Surrogate-model predictions (not first-principles results).

ML-r2SCAN+rVV10 with HSE06 band edges predicts that TmIn3(100) [Pm-3m] on magnesium dititanate (001) [Cmcm] (remark: this method failed a lab check; 4f levels left out) has an electron injection barrier of 0.46 eV.
ML-r²SCAN gives La3Co2In3 intermetallic (P-62m) a formation enthalpy of -0.31 eV atom⁻¹.
ML-HSE06 predicts that a N vacancy (VN) in SrZrN2 (strontium zirconium nitride) (P4/nmm) (remark: further charges may be stable) has a (+/0) charge transition level above the VBM of 2.25 eV.
ML-HSE06 predicts that Y6FeGe2S14 (Fmmm) has an estimated band-gap energy of 2.22 eV.
ML-r2SCAN with hybrid band edges gives amorphous Si0.9Sc0.1O1.42B0.35 on 4H-SiC (remark: a learned potential made the glass; this method failed a lab check) a ΔEc (Si0.9Sc0.1O1.42B0.35 relative to 4H-SiC) of 3.05 eV.
ML-r²SCAN gives the (110) surface of Ca2RuPt3Ge4 (P-4m2) a work function Φ of 3.86 eV.
ML-r2SCAN with HSE06's shift predicts that amorphous Si62La24Bi14 oxynitride with 50% N (remark: a learned potential made the glass; this method failed a lab check) has an estimated E_Tauc of 3.66 eV.
ML-r2SCAN+rVV10 gives Ba2Al2SiGeN6 (R3m) an estimated band-gap energy of 2.06 eV.
ML-HSE06 + SOC gives Ga0.625In0.375P/In0.1875Ga0.8125As0.5Sb0.5, strained to Zn0.4375Mg0.5625S (110) (remark: this method failed a lab check) a conduction band offset (In0.1875Ga0.8125As0.5Sb0.5 relative to In0.375Ga0.625P) of -0.36 eV.
ML-r2SCAN+rVV10 gives amorphous Ge93Ga7 oxide (remark: a learned potential made the glass) a ΔEf of -1.71 eV atom⁻¹.
ML-r2SCAN+U gives In2CoTiS6 (indium cobalt titanium sulfide) (P21/c) (for T = 300 K) a lattice thermal conductivity κl in the absence of isotopic disorder of 1.45 W m-1 K-1.
ML-r2SCAN+rVV10 with HSE06 band edges predicts that the boron nitride (0001) [P63/mmc]/SrMg2N2(10-11) [P-3m1] interface has a valence band offset (BN relative to SrMg2N2) of -3.41 eV.
ML-r2SCAN with hybrid band edges gives a film of amorphous Ta0.6Mg0.4O1.9 on germanium (remark: a learned potential made the glass; this method failed a lab check) a ΔEc (Ta0.6Mg0.4O1.9 relative to Ge) of 2.27 eV.
ML-HSE06 predicts that amorphous silicon aluminum oxynitride (Al/(Si+Al) = 0.13, N/(N+O) = 0.23) (remark: a learned potential made the glass) has an estimated gap with tail states of 5.00 eV.
ML-r2SCAN+rVV10 predicts that a sodium(110) [Im-3m]/cobalt monogermanide (100) [C2/m] stack (remark: this method failed a lab check) has a work of separation W_sep of 1.37 J/m^2.
ML-HSE06 + SOC predicts that Zn0.1875Mg0.8125S0.75Te0.25/In0.25Al0.4375Ga0.3125As, strained to GaAs (001) (remark: this method failed a lab check) has a valence band offset (Zn0.1875Mg0.8125S0.75Te0.25 relative to In0.25Al0.4375Ga0.3125As) of -0.98 eV.